Y2MnZnC [P4/mmm] by ML-r²SCAN => Debye temperature 423 K